Approximate values from a learned model.

* Ru1 Si3 Zr1 in Amm2, no. 38: ML-r2SCAN meta-GGA DOS at the Fermi level 0.307 per eV per atom
* Be1 S3 Zn2 in Cc, no. 9: ML-r2SCAN meta-GGA maximum thickness-shear-mode (TSM) coupling coefficient k² 0.1 %
* Cu1 Hg1 O4 Sr2 in P-4, no. 81: ML-r2SCAN and HSE06 R (below E_g) 0.121
* Ce1 Ge1 O1 Te1 in P4/nmm, no. 129: ML-r2SCAN meta-GGA DOS(E_F) (with SOC) 0.76 per eV per atom